Surrogate-model predictions

When N on O's site next to Y on Ga's site in β-Ga2O3 (C2/m) is calculated with estimated HSE06, the binding energy (positive if they attract) (Fermi level at the host's own trapped hole's level) is -0.77 eV. When a sulfur–scandium defect pair (S_O–Sc_Ge) in α-quartz germanium(IV) oxide (P3121) is calculated with ML-HSE06, the binding energy (positive if they attract) (between neutral defects) is 1.51 eV. When a gallium–hydrogen defect pair (Ga_Ge–H_i) in zinc-blende SiGe (an ordered alloy) is calculated with estimated HSE06, the binding energy (positive if they attract) (Ga_Ge(-1) + H_i(-1) → Ga_Ge–H_i(-2)) is -0.33 eV. We ran surrogate HSE06 on a hafnium–sodium defect pair (Hf_Al–Na_Al) in wurtzite aluminium nitride and found that its binding energy (positive if they attract) (Hf_Al(+1) + Na_Al(0) → Hf_Al–Na_Al(+1)) is 0.43 eV.